1. Mn9P8Se6S23 [R-3c, rhombohedral]: ML-r²SCAN+rVV10 predicted smallest valence-to-conduction band separation at the same k-point 1.40 eV
2. Ge20H42Se2 [Pnna, orthorhombic]: ML-r²SCAN+rVV10 predicted smallest valence-to-conduction band separation at the same k-point 2.71 eV
3. KBiF4 [I41/amd, tetragonal]: ML-r²SCAN predicted smallest valence-to-conduction band separation at the same k-point 5.49 eV
4. V3Ge2H11S3 [P31]: ML-r²SCAN+rVV10 predicted smallest valence-to-conduction band separation at the same k-point 0.80 eV
5. N2TeS2 [C2/m, monoclinic]: ML-HSE06 predicted smallest valence-to-conduction band separation at the same k-point 1.77 eV
6. Ca2HfSe4 [Pbam, orthorhombic]: ML-HSE06 predicted smallest valence-to-conduction band separation at the same k-point 1.81 eV
7. K3ZnF5 [I4/mcm]: ML-r²SCAN predicted smallest valence-to-conduction band separation at the same k-point 5.38 eV
8. Y2ScHfO5N [Cmm2, orthorhombic]: ML-HSE06 predicted smallest valence-to-conduction band separation at the same k-point 4.33 eV
9. Y3Mn3SiSn2Se6S3 [P21, monoclinic]: ML-r²SCAN predicted smallest valence-to-conduction band separation at the same k-point 1.30 eV
10. Tc3Ni4RuBr6Cl18 [P-1, triclinic]: ML-r²SCAN+U+rVV10 predicted smallest valence-to-conduction band separation at the same k-point 0.80 eV
11. ScTaO4 [C2/c, monoclinic]: ML-r²SCAN predicted smallest valence-to-conduction band separation at the same k-point 4.46 eV
12. Bi2C2O7 [Fd-3m, cubic]: ML-r²SCANh predicted smallest valence-to-conduction band separation at the same k-point 4.44 eV
13. Ca2SnO4 [P4122]: ML-r²SCAN predicted smallest valence-to-conduction band separation at the same k-point 3.74 eV
14. RbCsSiTeS2 [C2/m]: ML-HSE06 predicted smallest valence-to-conduction band separation at the same k-point 3.12 eV
15. LaNdSm2O6 [Cm, monoclinic]: ML-HSE06 (remark: 4f levels left out) predicted smallest valence-to-conduction band separation at the same k-point 5.59 eV
16. PbCrTeO6 [C2, monoclinic]: ML-HSE06 predicted smallest valence-to-conduction band separation at the same k-point 2.06 eV